1. TcCa$_3$N$_4$ (Pmn2$_1$, no. 31): ML-r²SCAN heat of formation -0.92 eV atom⁻¹
2. AlMoSc (Cmcm, no. 63): ML-r²SCAN heat of formation -0.30 eV atom⁻¹
3. HgAl$_{10}$Te$_6$P$_8$ (P2$_1$, no. 4): ML-r²SCAN heat of formation -0.53 eV atom⁻¹
4. LaCu2GaP (I4mm): ML-r²SCAN heat of formation -0.72 eV atom⁻¹
5. GaInV$_4$P$_2$ (P4$_2$/mmc, no. 131): ML-r²SCAN heat of formation -0.52 eV atom⁻¹
6. Li$_3$Na$_2$BO$_4$ (C2/m, no. 12): ML-r²SCAN heat of formation -2.15 eV atom⁻¹
7. Sc$_2$SCl$_2$ (R-3m, no. 166): ML-r²SCAN heat of formation -2.24 eV atom⁻¹
8. CuK$_2$Ge (I4/mmm, no. 139): ML-r²SCAN heat of formation -0.02 eV atom⁻¹